Properties predicted by machine learning for known or invented materials (not first-principles results)

We ran ML-r2SCAN on Cs4Tl2SiPb (space group P21) (remark: without LO-TO splitting) and found that its highest-frequency Γ mode without LO–TO splitting is 286 cm-1.
We ran ML-r2SCAN on monoclinic BaLa2Ga2O7 (space group C2) (remark: without LO-TO splitting) and found that its highest-frequency Γ mode without LO–TO splitting is 719 cm-1.
When rhombohedral Mn3BePSeO8 (space group R-3m) is calculated with ML-r2SCAN+rVV10 (remark: without LO-TO splitting), the highest-frequency Γ mode without LO–TO splitting is 1094 cm-1.
When Ba21Mo3HC7N2 (space group Pmmn) is calculated with ML-r2SCAN (remark: without LO-TO splitting), the highest-frequency Γ mode without LO–TO splitting is 903 cm-1.